Values estimated by a neural network for real and hypothetical materials

When amorphous Ti82B9Ba9 oxynitride with 42% N is calculated with ML-r2SCAN+rVV10 (remark: a learned potential made the glass), the mass density is 4.2 g/cm^3.
When amorphous Ga39Zn33Si28 oxide is calculated with ML-r2SCAN+rVV10 (remark: a learned potential made the glass), the mass density is 4.3 g/cm^3.
We ran ML-r2SCAN+rVV10 on amorphous Y58Al27Hf15 oxide (remark: a learned potential made the glass) and found that its mass density is 5.4 g/cm^3.
When amorphous Fe-B-Nb-Mo (20 at.% B, 14 at.% Nb and 12 at.% Mo, balance Fe) is calculated with ML-DFT (r2SCAN) (remark: a learned potential made the glass), the mass density is 7.9 g/cm^3.
When amorphous Ta-La-Si-O (cation ratio Ta:La:Si = 87:7:6) is calculated with ML-r2SCAN+rVV10 (remark: a learned potential made the glass), the mass density is 7.1 g/cm^3.
When amorphous Ba71Ni24Fe5 is calculated with ML-DFT (r2SCAN) (remark: a learned potential made the glass), the mass density is 4.8 g/cm^3.
When amorphous lanthanum zirconium strontium oxide (La$_{0.37}$Zr$_{0.32}$Sr$_{0.31}$O$_{1.505}$) is calculated with ML-r2SCAN+rVV10 (remark: a learned potential made the glass), the mass density is 5.4 g/cm^3.
When amorphous silicon potassium boron oxide (Si$_{0.73}$K$_{0.22}$B$_{0.05}$O$_{1.645}$) is calculated with ML-r2SCAN+rVV10 (remark: a learned potential made the glass), the mass density is 2.2 g/cm^3.
We ran ML-r2SCAN+rVV10 on amorphous tin bismuth tellurium oxide (Sn$_{0.6}$Bi$_{0.2}$Te$_{0.2}$O$_{1.9}$) (remark: a learned potential made the glass) and found that its mass density is 6.7 g/cm^3.
We ran ML-DFT (r2SCAN) on amorphous Fe-Ta-Al (14 at.% Ta and 7 at.% Al, balance Fe) (remark: a learned potential made the glass) and found that its mass density is 9.2 g/cm^3.
We ran ML-r2SCAN+rVV10 on amorphous aluminum strontium titanium oxide (Al$_{0.54}$Sr$_{0.26}$Ti$_{0.2}$O$_{1.47}$) (remark: a learned potential made the glass) and found that its mass density is 3.6 g/cm^3.
When amorphous lanthanum niobium oxide (La$_{0.69}$Nb$_{0.31}$O$_{1.81}$) is calculated with ML-r2SCAN+rVV10 (remark: a learned potential made the glass), the mass density is 5.8 g/cm^3.